# Predictions of a model fitted to DFT for known or invented materials

tetragonal Ga$_{8}$Sb$_{4}$Y (I4/mmm) | ML-DFT-r2SCAN | R(450 nm): 72.7 %
rhombohedral AgAs$_{4}$Mn$_{2}$Ni$_{10}$Sc$_{6}$ (R3) | ML-DFT-r2SCAN | R(450 nm): 47.6 %
trigonal Ba$_{2}$GaSn$_{6}$ (P-3m1) | ML-DFT-r2SCAN | R(450 nm): 62.0 %
Hf3CS (Cmcm) | ML-DFT-r2SCAN | R(450 nm): 43.7 %
tetragonal Ga$_{2}$NbRh$_{4}$Sc (P4/mmm) | ML-DFT-r2SCAN | R(450 nm): 48.4 %
monoclinic Ag$_{2}$Au$_{4}$Pd$_{5}$ (C2/m) | ML-DFT-r2SCAN | R(450 nm): 52.9 %
VBi3P5S2 (I4/mmm) | ML-DFT-r2SCAN | R(450 nm): 50.6 %
tetragonal B$_{2}$CRh$_{2}$U (I4/mmm) | ML-DFT-r2SCAN | R(450 nm): 51.7 %